Estimates from a network trained on simulations for materials that may not exist (not simulated directly)

[ML-r2SCAN+rVV10 with HSE06 band edges] orthorhombic Sr2PdO3(101)/monoclinic ZrO2(11-1) interface: VBO (Sr2PdO3 relative to ZrO2) = 2.21 eV
[ML-r2SCAN meta-GGA] PdTi2O6 (space group No. 136): hole mass = 2.32 m0
[ML-r2SCAN meta-GGA] ZrTa2C3 (1 1 0) (space group No. 55): γ_surf = 2.27 J m⁻²
[ML-r2SCAN meta-GGA] AcSm2Th4N7 (11-22) (space group No. 194): work function φ = 2.64 eV
[ML-r2SCAN meta-GGA] non-crystalline Mo0.59Co0.37P0.04 (remark: a learned potential made the glass; the modulus is about 15% above a fully relaxed glass's): elastic modulus (E) = 175 GPa
[ML-r2SCAN+rVV10 with HSE06 band edges] Fm-3m Au(100) on P4/nmm BaHCl(001) (remark: this method failed a lab check): Ec − EF at the interface = 2.48 eV
[ML-r2SCAN meta-GGA] Lu6In5Ge (space group No. 10): predicted band-gap energy = 0.00 eV
[ML-r2SCAN meta-GGA] Tl3Ga5Te8 (space group No. 89): formation energy from the elements = -0.42 eV per atom